KY2Re3 in P4/mmm, neutral Y vacancy, Y-rich / ML-r2SCAN / ΔEf 2.64 eV
melt-quenched amorphous 75SiO2–25HfO2 (mol%) / ML-r2SCAN+rVV10 (remark: a learned potential made the glass) / mass density (ρ) 3.70 g/cm3
Ag2LiO4V(010) in Pc, no. 7 / ML-r2SCAN / IP 5.83 eV
Ge4Ir2LaSr in Amm2, no. 38 / ML-r2SCAN / rigidity modulus 37.3 GPa
K2RbLa8TlTe6O8 in Fmm2, at 300 K / ML-r2SCAN / lattice thermal conductivity κl in the absence of isotopic disorder 1.77 W/mK
cubic Au(100)/hexagonal ThIr5(0001) interface, lattice match 2 / ML-r2SCAN+rVV10 (remark: this method failed a lab check) / work of separation 3.58 J/m^2
Cl9Cs3Li2Ni in P-3m1, no. 164 / ML-r2SCAN+U+rVV10 / formation energy per atom -1.63 eV/atom
BrHSi in P2_1/m, no. 11 / ML-r2SCAN+rVV10 / me* 0.48 m₀
GePd2Sc2(010) in Fdd2, no. 43 / ML-r2SCAN / work function φ 3.90 eV
Y6C2TeS3 in C2/m, S migration by the vacancy mechanism, path: the easiest / ML-r2SCAN on a learned potential's paths / migration energy barrier 2.78 eV
P4/nmm PrSF(001) on R-3m HgIn(11-20) / ML-r2SCAN+rVV10 (remark: this method failed a lab check) / work of separation 0.62 J/m^2
melt-quenched amorphous 83ZrO2–17Ga2O3 (mol%) / ML-r2SCAN+rVV10 (remark: a learned potential made the glass) / Young's modulus E 133 GPa